Machine-learning estimates, not calculations

## P63/mmc PdTe(10-10) on P63/m Ti3Se4(10-10)
estimated r2SCAN+rVV10 results
separation work: 1.07 J/m²

## Tl(0001)/Ta-terminated TaN(101̄1) (tungsten carbide structure)
estimated r2SCAN+rVV10 results
remark: this method has passed no lab check, and failed one on pairs that react
ideal work of separation (W_sep): 2.11 J/m²

## W(110)/Li₂O(111) (antifluorite structure)
estimated r2SCAN+rVV10 results
remark: this method failed a lab check: a work of adhesion's change between two substrates
ideal work of separation (W_sep): 0.5 J/m²

## P42/mnm MgF2(100) on Pnma Mg2SiO4(100)
estimated r2SCAN+rVV10 results
separation work: 1.54 J/m²

## ErAuSn(110) with an YRh₂(110) overlayer
estimated r2SCAN+rVV10 results
remark: this method failed a lab check: work of separation
separation work: 3.12 J/m²

## Os(0001) with a Pd₃Sn(100) overlayer
estimated r2SCAN+rVV10 results
separation work: 4.44 J/m²

## Pm-3n W(100) on Pm-3m PrMg(100)
estimated r2SCAN+rVV10 results
separation work: 3.23 J/m²

## MgSc₂S₄(110) with a Ba₃SiO₅(112) overlayer
estimated r2SCAN+rVV10 results
separation work: 1.14 J/m²

## Fm-3m YSe(100) on Pm-3m ZrRh3(110)
estimated r2SCAN+rVV10 results
separation work: 2.68 J/m²

## Ni₃Se₂(101̄1) with a ThSe(100) overlayer
estimated r2SCAN+rVV10 results
separation work: 2 J/m²

## GeSe(001) with a CdP₂(100) overlayer
estimated r2SCAN+rVV10 results
separation work: 0.46 J/m²

## Ru₄Si₃(001) with an AlTi₄N₃(0001) overlayer
estimated r2SCAN+rVV10 results
separation work: 5.11 J/m²

## VH₂(110) with a CaTi₂O₄(010) overlayer
estimated r2SCAN+rVV10 results
separation work: 2.42 J/m²

## TaIr₃(110) with a Ti(101̄0) overlayer
estimated r2SCAN+rVV10 results
separation work: 6.31 J/m²

## Pt3Sn(111) on RuSi(110) (caesium chloride structure)
estimated r2SCAN+rVV10 results
remark: this method has passed no lab check, and failed one on pairs that react
ideal work of separation (W_sep): 3.17 J/m²

## YF₃(010) with a TiC(100) overlayer
estimated r2SCAN+rVV10 results
remark: this method failed a lab check: work of separation
separation work: 0.44 J/m²